Machine-learning estimates, not calculations

We ran surrogate r2SCAN+rVV10 on BaGeO3(001) (P2_12_12_1) with a ZrSi2(010) (Cmcm) overlayer (remark: this method failed a lab check: work of separation) and found that its work of separation is 1.23 J/m².
We ran surrogate r2SCAN+rVV10 on R-3m Bi(01-12) on C2/m Nb2Se(100) and found that its work of separation is 1.22 J/m².
We ran surrogate r2SCAN+rVV10 on Cs2TeCl6(110) (Fm-3m) with a CdSnAs2(110) (I-42d) overlayer and found that its work of separation is 0.35 J/m².
When Fm-3m KBr(100) on P4/nmm PrOI(001) is calculated with surrogate r2SCAN+rVV10, the work of separation is 0.16 J/m².
We ran surrogate r2SCAN+rVV10 on Ru(10-10) (P6_3/mmc) with a Sb(0001) (R-3m) overlayer and found that its work of separation is 2.39 J/m².
We ran surrogate r2SCAN+rVV10 on SrO(100) (Fm-3m) with a Ti9Se2(100) (Pbam) overlayer (remark: this method failed a lab check: work of separation) and found that its work of separation is 1.31 J/m².
We ran surrogate r2SCAN+rVV10 on InP(111)A (F-43m) with a Pt(100) (Fm-3m) overlayer (remark: this method failed a lab check: work of separation) and found that its work of separation is 3.27 J/m².
We ran surrogate r2SCAN+rVV10 on I41/a CaMoO4(001) on P42/nmc HfO2(100) and found that its work of separation is 0.92 J/m².
When In2O3(11−20) (corundum type) covered by Ru(0001) is calculated with surrogate r2SCAN+rVV10 (remark: this method failed a lab check: a work of adhesion's change between two substrates), the work of separation is 2.14 J/m².
When Mo5Si3(101) (I4/mcm) with a NbB2(11-20) (P6/mmm) overlayer is calculated with surrogate r2SCAN+rVV10, the work of separation is 4.12 J/m².
We ran surrogate r2SCAN+rVV10 on SrF2(111) (Fm-3m) with a LaOCl(001) (P4/nmm) overlayer and found that its work of separation is 0.28 J/m².
We ran surrogate r2SCAN+rVV10 on Ge(111) (Fd-3m) with a TaN(11-20) (P-6m2) overlayer (remark: this method failed a lab check: work of separation) and found that its work of separation is 2.3 J/m².
When P4/mmm TiAl(001) on Pm-3m YPt3(100) is calculated with surrogate r2SCAN+rVV10, the work of separation is 6.7 J/m².
When GeS(100) (Pnma) with a SnS2(0001) (P-3m1) overlayer is calculated with surrogate r2SCAN+rVV10, the work of separation is 0.33 J/m².
We ran surrogate r2SCAN+rVV10 on ZnSnAs2(100) (I-42d) with a Ba2In2O5(100) (Ima2) overlayer and found that its work of separation is 3.08 J/m².
When CrN(100) (Fm-3m) with a PmPo(100) (Fm-3m) overlayer is calculated with surrogate r2SCAN+rVV10 (remark: this method failed a lab check: work of separation), the work of separation is 1.32 J/m².
We ran surrogate r2SCAN+rVV10 on Rh(111) on Hf-ended HfB2(0001) (aluminium diboride structure) (remark: this method has passed no lab check, and failed one on pairs that react) and found that its work of separation is 6.13 J/m².
When Pt(111) (Fm-3m) with a NbO(110) (Pm-3m) overlayer is calculated with surrogate r2SCAN+rVV10, the work of separation is 3.46 J/m².
When SrSi6N8(010) (Imm2) with a NbGe2(10-11) (P6_222) overlayer is calculated with surrogate r2SCAN+rVV10 (remark: this method failed a lab check: work of separation), the work of separation is 1.9 J/m².
We ran surrogate r2SCAN+rVV10 on VNi3(112) (I4/mmm) with a W2C(010) (Pbcn) overlayer and found that its work of separation is 4.97 J/m².
When Pa(101) (I4/mmm) with a Pd7Se4(110) (P2_12_12) overlayer is calculated with surrogate r2SCAN+rVV10, the work of separation is 4.13 J/m².
We ran surrogate r2SCAN+rVV10 on B-terminated aluminium diboride-structured NbB2(0001) covered by Pb(111) (remark: this method has passed no lab check, and failed one on pairs that react) and found that its work of separation is 1.66 J/m².
When Ni(111) on CeO2(110) (fluorite structure) is calculated with surrogate r2SCAN+rVV10 (remark: this method failed a lab check: a work of adhesion's change between two substrates), the work of separation is 1.65 J/m².
We ran surrogate r2SCAN+rVV10 on TiPtSn(110) (F-43m) with a RbTmS2(10-14) (R-3m) overlayer and found that its work of separation is 1.31 J/m².